Surrogate-model predictions

monoclinic ZrO2, interstitial lutetium diffusion, charge state +3 by ML-predicted HSE06 => migration barrier 2.16 eV
zinc-blende BAs, interstitial vanadium diffusion, charge state +2 by estimated r2SCAN => migration barrier 2.82 eV
3C-SiC, interstitial tungsten diffusion, charge state 0 by ML-r2SCAN => migration barrier 2.07 eV
corundum Al2O3, interstitial copper diffusion, charge state 0 by ML-predicted HSE06 => migration barrier 1.51 eV
orthorhombic YF3, interstitial sulfur diffusion, charge state +2 by ML-estimated r2SCAN => migration barrier 1.34 eV
cuprite Cu2O, interstitial titanium diffusion, charge state +1 by surrogate HSE06 => migration barrier 0.87 eV
CdTe, interstitial tin diffusion, charge state +4 by surrogate HSE06 => migration barrier 1.27 eV
ZnSe, vacancy-assisted diffusion of substitutional silver on zinc sites, charge state -1 by ML-HSE06 => migration barrier 1.54 eV